Estimates for ideal, clean interfaces

Crystal & Method & Remark & Work of separation [J/m²] \\
\hline
Ni(100) [Fm$\bar{3}$m] deposited on FePt(001) [P4/mmm] & estimated r2SCAN+rVV10 & - & 4.45 \\
Sc$_{5}$Ge$_{3}$(0001) [P6$_{3}$/mcm] deposited on InSe(0001) [P$\bar{6}$m2] & estimated r2SCAN+rVV10 & this method failed a lab check: work of separation & 1.9 \\
P21/c MoO2(10-1) on P6/mmm SrPd5(0001) & estimated r2SCAN+rVV10 & - & 1.74 \\
Ni$_{3}$Si(110) [Pm$\bar{3}$m] deposited on Nb$_{3}$S$_{4}$(10$\bar{1}$0) [P6$_{3}$/m] & estimated r2SCAN+rVV10 & - & 2.69 \\